| compound | symmetry | functional | E_coh per atom [eV atom⁻¹] |
|---|---|---|---|
| Cu2MnZrS4 | P21/m | ML-r2SCAN+rVV10 | 4.79 |
| rhombohedral Ni4Bi2B | #166 | ML-r2SCAN+rVV10 | 4.45 |
| tetragonal YInCuGe2 | #119 | ML-r²SCAN | 3.95 |
| tetragonal Ba16Hf12Cr3Cu | #131 | ML-r²SCAN | 3.64 |
| orthorhombic La3Ga2Ni4P3Rh3 | #62 | ML-r²SCAN | 5.10 |
| rhombohedral Hf8Sc6Cu6N3 | #160 | ML-r²SCAN | 5.60 |
| NiIrGe2 | C2/m | ML-r²SCAN | 5.20 |
| Ca3Ga12Sn | P4/mmm | ML-r²SCAN | 2.93 |
| Re4CoBi2 | I4/mcm | ML-r²SCAN | 5.42 |
| Mg2Ni4C | I41/amd | ML-r²SCAN | 4.31 |
| monoclinic RbAg3ZrS4 | #12 | ML-r2SCAN+rVV10 | 4.09 |
| rhombohedral ZrTeO | #166 | ML-r2SCAN+rVV10 | 6.04 |
| hexagonal Sr3YAg2In3 | #189 | ML-r²SCAN | 2.90 |
| monoclinic Ti8SnBi3N4 | #6 | ML-r²SCAN | 5.25 |
| trigonal LaZn2Sn2 | #164 | ML-r2SCAN+rVV10 | 3.26 |
| orthorhombic Sm2Pt3In5 | #36 | ML-r²SCAN | 4.60 |
| tetragonal GdScO2Te | #107 | ML-r²SCAN | 6.32 |
| orthorhombic PtBi2 | #60 | ML-r²SCAN | 3.73 |
| Pd9PtAl2 | P4/mmm | ML-r²SCAN | 4.59 |
| monoclinic Y12Be15Al8Rh4 | #5 | ML-r²SCAN | 4.37 |
| trigonal MnTlIn6Te6 | #156 | ML-r²SCAN | 2.77 |
| tetragonal Y2MgZr | #123 | ML-r²SCAN | 3.87 |
| Ni5PdI12 | C2/m | ML-r2SCAN+rVV10 | 2.81 |
| tetragonal LaIn2Al | #123 | ML-r²SCAN | 3.52 |
| tetragonal IrPtSi5 | #123 | ML-r²SCAN | 5.41 |
| orthorhombic NaNpCuI7 | #53 | ML-r2SCAN+rVV10 | 2.91 |
| hexagonal BIn3O3 | #191 | ML-r²SCAN | 4.63 |
| monoclinic K2NaAsO4 | #10 | ML-r²SCAN | 3.95 |
| monoclinic InZr2TiN5 | #8 | ML-r²SCAN | 6.05 |
| trigonal La4MgGa10Au7 | #162 | ML-r²SCAN | 3.82 |
| hexagonal Ti4ZnGaC2 | #187 | ML-r²SCAN | 5.53 |
| orthorhombic YPtB | #38 | ML-r²SCAN | 6.27 |